Rough figures, taken from calculations and perturbed at random

Ti on Zr's site next to interstitial F in monoclinic ZrO2 [P21/c] was studied in approximate hybrid DFT (HSE06) (remark: Ti_Zr–F_i can rearrange into a lower defect), where its transition level above valence band (-1/-2) equals 3.69 eV.

Within approximate hybrid DFT (HSE06), Cu on Ga's site next to Si on As's site in zinc-blende GaAs [F-43m] (remark: Cu_Ga–Si_As can rearrange into a lower defect) is found to have a binding energy (positive if they attract) (Cu_Ga(-1) + Si_As(-1) → Cu_Ga–Si_As(-2)) of 0.16 eV.